Read every value below as a machine-learned estimate of what the stated method would give, not as a calculation or measurement. Some random noise has been added.

With exchange and correlation described by ML-predicted HSE06, the defect binding energy (pair and separate parts all uncharged, positive means bound) for a complex of the Pd_Ge substitutional defect and the vanadium-on-Ge substitution at nearest-neighbour separation in SiGe (F-43m) is about 1.49 eV.
Result for one S atom in an interstitial position held at a dopant-vacancy complex of composition BeV in Ge (Fd-3m), ML-predicted HSE06 level, incremental binding energy (separate cluster and interstitial minus the combined complex, all neutral): about 4.61 eV.
Estimated pair binding energy for a complex of Ag on the Si sublattice and the Fe interstitial at nearest-neighbour separation in silicon (remark: all defects neutral) (ML-predicted HSE06): 1.9 eV.
The ML-predicted HSE06 number for the overall binding energy of the vacancy-dopant cluster Sb2GaV in germanium (remark: all defects neutral) is 3.99 eV.
Note on silicon with one Mo atom in an interstitial position sitting right next to one As atom in place of a host Si atom (remark: all defects neutral): defect-pair binding energy with ML-predicted HSE06 is 0.28 eV.
For Mg substituting for Ge in the first coordination shell of interstitial Co in Ge, the neutral-state binding energy expected from ML-predicted HSE06 is 1.9 eV.
In ML-predicted HSE06, the stepwise interstitial binding energy associated with a vacant site bordered by one B in substitutional positions in Si (Fd-3m) with one Hf atom in an interstitial position attached (remark: all defects neutral) is about 4.3 eV.
This section concerns one H atom in an interstitial position as a nearest neighbour of La on the Ge sublattice in SiGe, ordered as zinc blende (the real alloy is random), whose neutral complex binding energy in ML-predicted HSE06 is 2.9 eV.
ML-predicted HSE06 predicts the pair binding energy (energy of the isolated neutral defects minus that of the neutral pair) for germanium with the Pd_Ge substitutional defect sitting right next to Cl at an interstitial site to be 0.9 eV.
